ML-r²SCAN gives Mg2P3Cu (R-3m) a bulk modulus of 78 GPa.